# Learned estimates of DFT results (not first-principles results)

[ML-r2SCAN+rVV10 with HSE06 band edges] Bi₂GeTe₄(0001)/FeGa₃(001) stack: VBO (Bi₂GeTe₄ − FeGa₃) = -0.12 eV
[ML-r2SCAN+rVV10 with HSE06 band edges] MgAl₂O₄(100)/triclinic HfZrO₄(110) [baddeleyite (110)] stack: VBO (MgAl₂O₄ − HfZrO₄) = -0.72 eV
[ML-r2SCAN+rVV10 with HSE06 band edges] Fm-3m SrF2(110) on P63/mmc BN(0001): VBO (SrF₂ − BN) = -2.00 eV
[ML-r2SCAN+rVV10 with HSE06 band edges] Ge(100)/TlBr(110) stack, coincidence cell 2: VBO (Ge − TlBr) = 1.84 eV
[ML-r2SCAN+rVV10 with HSE06 band edges] V₂O₅(001)/RaSbO₃(201̄) [C2/m] stack: VBO (V₂O₅ − RaSbO₃) = -2.17 eV
[ML-r2SCAN+rVV10 with HSE06 band edges] InP(110)/SrMg₂N₂(101̄1) stack: VBO (InP − SrMg₂N₂) = -0.12 eV
[ML-r2SCAN+rVV10 with HSE06 band edges] SrCO₃(001)/In₂Ge₂O₇(111) stack: VBO (SrCO₃ − In₂Ge₂O₇) = 0.44 eV
[ML-r2SCAN+rVV10 with HSE06 band edges] K₂PdCl₄(001)/InN(101̄0) stack: VBO (K₂PdCl₄ − InN) = -1.51 eV